Output of a DFT surrogate for real and hypothetical materials (not simulated directly):

Calculations on MgCrO4 in R-3c (at 300 K) with ML-r²SCAN yield a phonon frequency at which cumulative κ_lat reaches 50% of the total of 81 1/cm.
With ML-r²SCAN, we obtain for NaZrSc3P2O12 in P1 (at 300 K) a phonon frequency at which cumulative κ_lat reaches 50% of the total of 66 1/cm.
With ML-r2SCAN+rVV10, we obtain for BaSi2P2 in P4_2mc, no. 105 (at 300 kelvin) a phonon frequency at which cumulative κ_lat reaches 50% of the total of 36 1/cm.
Calculations on Zn2Hg2B2S7 in Amm2 (at 300 K) with ML-r²SCAN yield a phonon frequency at which cumulative κ_lat reaches 50% of the total of 29 1/cm.
Calculations on Cr2ZnSrO8 in R-3, no. 148 (at 300 kelvin) with ML-r²SCAN yield a phonon frequency at which cumulative κ_lat reaches 50% of the total of 58 1/cm.
Calculations on Cs2VInO5 in C2/c (at 300 K) with ML-r²SCAN yield a phonon frequency at which cumulative κ_lat reaches 50% of the total of 35 1/cm.
Calculations on Li9Y2Np3MnCd2S18 in R3m (at 300 K) with ML-r²SCAN yield a phonon frequency at which cumulative κ_lat reaches 50% of the total of 37 1/cm.
With ML-r2SCAN+U, we obtain for Dy2FeLuO6 in R3, no. 146 (at 300 kelvin) a phonon frequency at which cumulative κ_lat reaches 50% of the total of 50 1/cm.
With ML-r²SCAN, we obtain for CdZn5Ca2S8 in P3m1, no. 156 (at 300 kelvin) a phonon frequency at which cumulative κ_lat reaches 50% of the total of 51 1/cm.
Calculations on Rb2OsO3 in Cmce (at 300 K) with ML-r2SCAN+U yield a phonon frequency at which cumulative κ_lat reaches 50% of the total of 33 1/cm.
Calculations on Au2ZnF8 in P2_1/c, no. 14 (at 300 kelvin) with ML-r²SCAN yield a phonon frequency at which cumulative κ_lat reaches 50% of the total of 32 1/cm.
Calculations on NbCuO3F in P-1, no. 2 (at 300 kelvin) with ML-r²SCAN yield a phonon frequency at which cumulative κ_lat reaches 50% of the total of 66 1/cm.
With ML-r²SCAN, we obtain for Hf2AuAgO4 in P-6m2, no. 187 (at 300 kelvin) a phonon frequency at which cumulative κ_lat reaches 50% of the total of 67 1/cm.
Calculations on BiGaAl2O6 in C2/c (at 300 K) with ML-r²SCAN yield a phonon frequency at which cumulative κ_lat reaches 50% of the total of 52 1/cm.
With ML-r²SCAN, we obtain for SnZrF6 in Fm-3m, no. 225 (at 300 kelvin) a phonon frequency at which cumulative κ_lat reaches 50% of the total of 84 1/cm.
Calculations on ScBaIO6 in P312, no. 149 (at 300 kelvin) with ML-r²SCAN yield a phonon frequency at which cumulative κ_lat reaches 50% of the total of 59 1/cm.
Calculations on CoSc2HfO8 in Cmmm (at 300 K) with ML-r2SCAN+U yield a phonon frequency at which cumulative κ_lat reaches 50% of the total of 83 1/cm.
With ML-r²SCAN, we obtain for TbGaCu2Se4 in I-4, no. 82 (at 300 kelvin) a phonon frequency at which cumulative κ_lat reaches 50% of the total of 26 1/cm.
Calculations on Ag3Fe8Al2Na3O24 in P-1, no. 2 (at 300 kelvin) with ML-r2SCAN+U yield a phonon frequency at which cumulative κ_lat reaches 50% of the total of 59 1/cm.
Calculations on ZrK4O4 in P-1, no. 2 (at 300 kelvin) with ML-r²SCAN yield a phonon frequency at which cumulative κ_lat reaches 50% of the total of 41 1/cm.
Calculations on LuNaTe2 in R-3m, no. 166 (at 300 kelvin) with ML-r2SCAN+rVV10 yield a phonon frequency at which cumulative κ_lat reaches 50% of the total of 47 1/cm.
With ML-r2SCAN+U, we obtain for P2O3F in Amm2 (at 300 K) a phonon frequency at which cumulative κ_lat reaches 50% of the total of 69 1/cm.
Calculations on Pd2O3 in R-3, no. 148 (at 300 kelvin) with ML-r2SCAN+rVV10 yield a phonon frequency at which cumulative κ_lat reaches 50% of the total of 72 1/cm.
With ML-r2SCAN+rVV10, we obtain for Al3KAtI9 in Pm-3m, no. 221 (at 300 kelvin) a phonon frequency at which cumulative κ_lat reaches 50% of the total of 18 1/cm.
Calculations on RuBa3H6O in P4/mbm, no. 127 (at 300 kelvin) with ML-r²SCAN yield a phonon frequency at which cumulative κ_lat reaches 50% of the total of 46 1/cm.
With ML-r²SCAN, we obtain for CrPtCaO6 in Cmce, no. 64 (at 300 kelvin) a phonon frequency at which cumulative κ_lat reaches 50% of the total of 70 1/cm.
With ML-r²SCAN, we obtain for InBaF5 in C2/c, no. 15 (at 300 kelvin) a phonon frequency at which cumulative κ_lat reaches 50% of the total of 47 1/cm.
With ML-r²SCAN, we obtain for TaMgNaO4 in Cmcm, no. 63 (at 300 kelvin) a phonon frequency at which cumulative κ_lat reaches 50% of the total of 65 1/cm.
With ML-r2SCAN+U, we obtain for InRh2BiO6 in R3, no. 146 (at 300 kelvin) a phonon frequency at which cumulative κ_lat reaches 50% of the total of 51 1/cm.
Calculations on CuLiF3 in Pnma, no. 62 (at 300 kelvin) with ML-r²SCAN yield a phonon frequency at which cumulative κ_lat reaches 50% of the total of 68 1/cm.
With ML-r2SCAN+U, we obtain for ZnNb6Na2Cl18 in R-3, no. 148 (at 300 kelvin) a phonon frequency at which cumulative κ_lat reaches 50% of the total of 28 1/cm.
With ML-r2SCAN+U, we obtain for Mn2Bi4Mo2O15 in R-3c (at 300 K) a phonon frequency at which cumulative κ_lat reaches 50% of the total of 43 1/cm.